ML-r²SCAN gives AgCl2F8 (space group C2/c, No. 15) a volume of 15.6 Å³ per atom.
ML-r2SCAN+U gives F2Li3MnO8P2V (space group P-1, No. 2) an electron density of states mass of 13.9 m_e.
ML-r²SCAN gives In2Mg3Se4Te5Zn3 (space group P-1, No. 2) a hole density of states mass of 1.32 m_e.
ML-r²SCAN gives Ge3Hg2MnS8 (space group R32, No. 155) a Curie Weiss temperature of -34 K.
ML-r2SCAN+rVV10 shifted to the HSE06 gap predicts that Rb2SnI5Cl (space group I4mm) has a refractive index at 589 nm (along c) of 2.27.
ML-r2SCAN+rVV10 and r2SCAN gives Ba4Hf3S10 (space group I4/mmm) a highest polar longitudinal frequency of 424 cm-1.
ML-r2SCAN+rVV10 shifted to the HSE06 gap gives Bi2GeSe3Te (space group R-3m, No. 166) a refractive index at 589 nm (across c) of 6.58.
ML-r2SCAN+U predicts that CrMn3O18Rb2Se6 (space group C2/m, No. 12) has a distance to the next conduction band of its spin of 0.07 eV.